Estimates for ideal, clean interfaces

We ran surrogate r²SCAN+rVV10 on C2/m CuAl(10-1) on Pm-3m CuAu3(100) and found that its work of separation (WoS) is 3.1 J m⁻². When a BaAl$_2$O$_4$ (0001) (P6$_3$22)/Ga$_2$O$_3$ (0001) (R$\bar{3}$c) junction is calculated with surrogate r²SCAN+rVV10, the work of separation (WoS) is 3.5 J m⁻². When a LuMg (100) (Pm$\bar{3}$m)/CaGeN$_2$ (110) (I$\bar{4}$2d) junction is calculated with surrogate r²SCAN+rVV10 (remark: this method failed a lab check: work of separation), the work of separation (WoS) is 3.3 J m⁻². We ran surrogate r²SCAN+rVV10 on the rhombohedral BaSnF6(11-20)/rhombohedral Cs2O(0001) interface and found that its work of separation (WoS) is 0.5 J m⁻². When a ScPt (110) (Pm$\bar{3}$m)/CaMg$_2$Sb$_2$ (0001) (P$\bar{3}$m1) junction is calculated with surrogate r²SCAN+rVV10 (remark: this method failed a lab check: work of separation), the work of separation (WoS) is 1.4 J m⁻². We ran surrogate r²SCAN+rVV10 on a ScAl$_3$ (100) (Pm$\bar{3}$m)/VP (10$\bar{1}$0) (P6$_3$/mmc) junction and found that its work of separation (WoS) is 2.3 J m⁻². When a ZnO (11$\bar{2}$0) (P6$_3$mc)/Mg$_2$GeO$_4$ (111) (Fd$\bar{3}$m) junction is calculated with surrogate r²SCAN+rVV10, the work of separation (WoS) is 1.8 J m⁻². When a ZnRh$_2$O$_4$ (111) (Fd$\bar{3}$m)/SrZnO$_2$ (001) (Pnma) junction is calculated with surrogate r²SCAN+rVV10, the work of separation (WoS) is 1.6 J m⁻². When P-6m2 ZrTe(10-10) on Pm-3m Cu3Au(110) is calculated with surrogate r²SCAN+rVV10, the work of separation (WoS) is 1.2 J m⁻². We ran surrogate r²SCAN+rVV10 on a Bi$_2$O$_2$Te (112) (I4/mmm)/SnO (001) (P4/nmm) junction and found that its work of separation (WoS) is 0.3 J m⁻². When La(111) on Li2O(111) (antifluorite structure) is calculated with surrogate r²SCAN+rVV10 (remark: this method failed a lab check: a work of adhesion's change between two substrates), the interfacial cleavage energy is 0.6 J m⁻². When P6/mmm YB2(11-20) on Cmcm HfGe2(010) is calculated with surrogate r²SCAN+rVV10, the work of separation (WoS) is 3 J m⁻². We ran surrogate r²SCAN+rVV10 on a TaN (100) (Fm$\bar{3}$m)/Ti$_2$N (110) (P4$_2$/mnm) junction and found that its work of separation (WoS) is 3.9 J m⁻². We ran surrogate r²SCAN+rVV10 on I41/amd Sn(101) on Pbcn MgTe2O5(110) (remark: this method failed a lab check: work of separation) and found that its work of separation (WoS) is 0.5 J m⁻². When a TiC (100) (Fm$\bar{3}$m)/PdAs$_2$ (100) (Pa$\bar{3}$) junction is calculated with surrogate r²SCAN+rVV10, the work of separation (WoS) is 1.6 J m⁻². When a CaP (10$\bar{1}$0) (P$\bar{6}$2m)/Cu$_2$CdSnTe$_4$ (101) (I$\bar{4}$2m) junction is calculated with surrogate r²SCAN+rVV10, the work of separation (WoS) is 1.2 J m⁻². When Al (111) in contact with TaN-terminated TaN (11$\bar{2}$1) (ε-TaN type) is calculated with surrogate r²SCAN+rVV10 (remark: this method has passed no lab check, and failed one on pairs that react), the interfacial cleavage energy is 2.5 J m⁻². We ran surrogate r²SCAN+rVV10 on a TlAgTe (001) (Pnma)/Na$_3$P (0001) (P6$_3$/mmc) junction and found that its work of separation (WoS) is 1 J m⁻². When an Ir$_2$P (110) (Fm$\bar{3}$m)/CuInSe$_2$ (110) (I$\bar{4}$2d) junction is calculated with surrogate r²SCAN+rVV10 (remark: this method failed a lab check: work of separation), the work of separation (WoS) is 1.8 J m⁻². When R-3m LiCoO2(0001) on R-3m Bi2Te2Se(0001) is calculated with surrogate r²SCAN+rVV10, the work of separation (WoS) is 0.5 J m⁻². We ran surrogate r²SCAN+rVV10 on a Hf$_3$Ge$_2$ (110) (P4/mbm)/Tm (10$\bar{1}$0) (P6$_3$/mmc) junction and found that its work of separation (WoS) is 3.2 J m⁻². We ran surrogate r²SCAN+rVV10 on a ThN (100) (Fm$\bar{3}$m)/LaRh$_2$ (100) (Fd$\bar{3}$m) junction and found that its work of separation (WoS) is 2.8 J m⁻². When a NbGa$_3$ (101) (I4/mmm)/FeP$_2$ (010) (Pnnm) junction is calculated with surrogate r²SCAN+rVV10 (remark: this method failed a lab check: work of separation), the work of separation (WoS) is 3.2 J m⁻². When Fd-3m LuRh2(110) on P4/mmm MnPt(110) is calculated with surrogate r²SCAN+rVV10, the work of separation (WoS) is 3.8 J m⁻². When a Nb$_3$B$_2$ (100) (P4/mbm)/CuSbS$_2$ (001) (Pnma) junction is calculated with surrogate r²SCAN+rVV10 (remark: this method failed a lab check: work of separation), the work of separation (WoS) is 3.6 J m⁻². We ran surrogate r²SCAN+rVV10 on a GeO$_2$ (10$\bar{1}$1) (P3$_1$21)/RbCl (100) (Fm$\bar{3}$m) junction and found that its work of separation (WoS) is 0.6 J m⁻². When a CaS (100) (Fm$\bar{3}$m)/Cu$_3$NbSe$_4$ (100) (P$\bar{4}$3m) junction is calculated with surrogate r²SCAN+rVV10, the work of separation (WoS) is 0.8 J m⁻². We ran surrogate r²SCAN+rVV10 on a ZrRh$_3$ (110) (Pm$\bar{3}$m)/Nb$_2$O$_5$ (100) (C2/c) junction (remark: this method failed a lab check: work of separation) and found that its work of separation (WoS) is 2.1 J m⁻². When a CaO (100) (Fm$\bar{3}$m)/SrAu$_2$O$_4$ (110) (I4$_1$/a) junction is calculated with surrogate r²SCAN+rVV10, the work of separation (WoS) is 1.3 J m⁻². We ran surrogate r²SCAN+rVV10 on an Os (10$\bar{1}$0) (P6$_3$/mmc)/RbLuS$_2$ (10$\bar{1}$4) (R$\bar{3}$m) junction (remark: this method failed a lab check: work of separation) and found that its work of separation (WoS) is 1.7 J m⁻². We ran surrogate r²SCAN+rVV10 on a Ca (100) (Fm$\bar{3}$m)/NdCd (110) (Pm$\bar{3}$m) junction and found that its work of separation (WoS) is 1.3 J m⁻². When a V$_2$GaC (0001) (P6$_3$/mmc)/RbHoS$_2$ (0001) (R$\bar{3}$m) junction is calculated with surrogate r²SCAN+rVV10 (remark: this method failed a lab check: work of separation), the work of separation (WoS) is 0.4 J m⁻².